ML-r2SCAN gives Pt36Co9NbMn3 (space group P4/mmm) an enthalpy of formation of -0.28 eV per atom.